In place of calculations or measurements, all entries below give a machine-learned model's estimate of what the named method would yield. Some random noise has been added.

When the oxygen-carbon pair (O_P–C_i) in Ga1 P1 is treated with estimated hybrid DFT (HSE06), the association energy (positive if bound) for neutral pair from neutral constituents is about 3.10 eV.
The predicted E_b for neutral defects (energy released on pairing) for the cobalt-antimony pair (Co_Si–Sb_Si) in diamond cubic Si, using estimated hybrid DFT (HSE06), is 1.6 eV.
The entry for a V_{O}-Bi_{Cu} pair in cuprite cuprous oxide records the estimated hybrid DFT (HSE06) pairing energy (isolated defects minus complex) for neutral pair from neutral constituents as about 1.6 eV.
Estimated binding energy (positive if they attract) (between neutral defects) for a W–Cu defect pair (W_Ga–Cu_Ga) in wurtzite GaN (estimated hybrid DFT (HSE06)): 1.9 eV.
If estimated DFT (r2SCAN) is used for one Ta atom in an interstitial position at the buried interface of VGe2-covered Si(111) (remark: an idealized interface), the resulting best-site segregation energy (interface minus semiconductor interior) is about -2.18 eV.
The table lists the estimated DFT (r2SCAN) work of separation after relaxation for Pb(001)/B-terminated NbB2(0001) with 9.0e14 atoms/cm² of F between film and substrate (remark: not checked against measurements) as 0.2 J m-2.
The interfacial work of separation (both surfaces relaxed, impurity retained by the one that binds it more strongly) obtained with estimated r2SCAN+rVV10 for the Fe(110)-on-RuSi(110) interface carrying Cl at a dose of 5.6e14 cm^-2 (remark: this method has passed no lab check, and failed one on pairs that react) is 0.57 J m-2.
Method: estimated r2SCAN+rVV10; property: work of separation (relaxed, with the impurity staying on whichever surface gives the lower energy); structure: Nb(110) deposited over an amount of S equivalent to 0.38 ML on CaF2(111) (remark: this method failed a lab check: a work of adhesion's change between two substrates); value: about 0.4 J m-2.
For reference, the estimated hybrid DFT (HSE06) binding energy for neutral defects (isolated defects minus complex) for a Pt–C defect pair (Pt(Ge)–C(i)) in zincblende SiGe (ordered alloy structure) is 1.21 eV.
For the segregation energy (final minus initial energy as the dopant leaves the semiconductor interior for the best interface site) for interstitial O at the boundary between Si(110) and a film of In (remark: an idealized interface), the estimated DFT (r2SCAN) value is -0.50 eV.
According to estimated hybrid DFT (HSE06), the binding energy (positive if they attract) (between neutral defects) for a defect pair of the fluorine interstitial and bismuth replacing gallium in AsGa equals 1.6 eV.
Using estimated hybrid DFT (HSE06), we find that the association energy for neutral pair from neutral constituents (positive means attraction) for boron at an interstitial site complexed with fluorine substituting for oxygen in rutile germanium dioxide is -0.6 eV.
In estimated r2SCAN+rVV10, the relaxed separation energy per unit area associated with an overlayer of Mo(110) on tetragonal zirconia-type ZrO2(001) with a sheet density of 4.4e14 C atoms per cm² at the buried interface (remark: this method failed a lab check: a work of adhesion's change between two substrates) is 1.6 J m-2.
With estimated hybrid DFT (HSE06), the pair binding energy (neutral pair from neutral constituents, > 0 is attractive) for the carbon–tungsten complex (C_O–W_Ga) in beta-gallium sesquioxide is about 1.0 eV.
